Estimated by a model fitted to DFT

According to ML-estimated r²SCAN+rVV10, α-W (110)/cubic NbN (100) has an ideal work of separation of 3.72 J/m2.

According to ML-estimated r²SCAN+rVV10, Sr (001) bonded to ReB2 (11−20) (remark: this method has passed no lab check, and failed one on pairs that react) has an ideal work of separation of 2.33 J/m2.